ML-r²SCAN+rVV10 gives I4/mmm Gd2BiO2(101) on Pm-3m NbTc(111) a minimum interfacial distance of 2.00 Å.
ML-HSE06 predicts that Tb2OS2 (P21/c) has a refractive index of 2.35.
ML-r2SCAN predicts that As2WO7 (R-3m) has a m_h* (ab plane) of 2.67 m_0.
ML-r2SCAN gives Pa4IrPt3Au16 (P-1) a cohesive energy of 4.76 eV per atom.
ML-r2SCAN gives Ra4MgGe6Bi8O28 (I-4) (at 300 K) a phonon thermal conductivity κ_ph in grains of size 100 nm of 0.67 W m-1 K-1.
ML-r2SCAN predicts that Ca5PtGa2 (I4/mcm) has a plasmonic figure of merit −ε′/ε″ at 633 nm of 0.37.
ML-r2SCAN predicts that YAlNi10B15 (P6/mmm) has a largest phonon DOS gap of 64 cm^-1.
ML-r2SCAN gives sodium hexafluorophosphate (R-3) a Fröhlich coupling constant α for electrons of 4.3.
ML-r2SCAN gives the Sr2CaMoO6(001) surface (I4/m) an estimated surface gap of 2.27 eV.
ML-r2SCAN gives Sr2HfIrO6 (Fm-3m) a T_MFA of 333 K.
ML-r2SCAN predicts that BaAuSn2 (P4/nmm) has an absorptive part ε_2 of the interband dielectric function averaged from 800 to 2500 nm of 23.1.
ML-r2SCAN gives PtCuAu14 (Amm2) an ε_2^inter(1.5 eV) of 9.2.